Surrogate-model predictions

At the surrogate hybrid DFT (HSE06) level, the complex formed by an antimony-on-carbon substitution and a scandium-on-silicon substitution (SbC–ScSi) in 4H-SiC (space group P63mc) shows a binding energy (neutral pair from neutral constituents, > 0 is attractive) of 3.31 eV. According to ML-predicted hybrid DFT (HSE06), the complex formed by a nitrogen-on-oxygen substitution and a nitrogen-on-oxygen substitution (NO–NO) in monoclinic HfO2 (space group P21/c) (remark: shallow levels aren't counted) has a (+6/+4) CTL above the VBM of 0.49 eV. According to estimated DFT (r2SCAN), antimony diffusing interstitially in Al2O3 (space group C2/m) (θ-phase, q = +1) has a migration barrier of 0.52 eV.